ML-r2SCAN with HSE06 band edges gives a copper-site vacancy (VCu) in C$_7$H$_9$CuNO$_7$P$_2$ [P$\bar{1}$] (defect formation energy minimized over growth conditions) (remark: further charges may be stable) a defect formation energy at the valence band maximum (q = 0) of 2.29 eV.

ML-r2SCAN+rVV10 predicts that Y2Ag2Te3S [Cm] has an E(VB) − E(VB−1) of 0.446 eV.

ML-r2SCAN meta-GGA predicts that NbFe$_2$Ni$_8$Mo$_5$ [P4/mmm] has an absorptive part of the interband relative permittivity at 0.75 eV of 66.

ML-r2SCAN meta-GGA predicts that Y$_4$CoGa [P4/nbm] has an electronic density of states at the Fermi level N(E$_F$) of 0.67 per eV per atom.

ML-r2SCAN meta-GGA gives BaCeNbO$_6$ [P312] a θ$_{CW}$ of 14 K.

ML-r2SCAN meta-GGA predicts that Ni$_2$CuMg [I4/mmm] has an ε$_2$ at 633 nm of 17.0.

ML-HSE06 hybrid DFT gives KLiTeF$_6$ [P312] a predicted E$_g$ (direct) of 5.54 eV.

ML-r2SCAN meta-GGA predicts that Y$_6$Hf$_3$ZrTi$_{12}$Nb$_2$ [Pmmm] has a cohesive energy E$_c$ of 4.85 eV atom⁻¹.

ML-HSE06 hybrid DFT gives MgSnAsN [Cc] an average volume per atom of 20.1 A^3/atom.

ML-r2SCAN meta-GGA predicts that Mg3AlPd4Pb3F23 [P21] has a density of states effective mass for electrons of 12.9 m_e.

ML-HSE06 hybrid DFT predicts that Na$_2$LiRh$_3$Se$_2$S$_4$ [P2$_1$2$_1$2$_1$] has a predicted E$_g$ (direct) of 1.85 eV.

ML-r2SCAN meta-GGA predicts that PrSrSn [P6$_3$/mmc] has an electronic density of states at the Fermi level N(E$_F$) of 0.64 per eV per atom.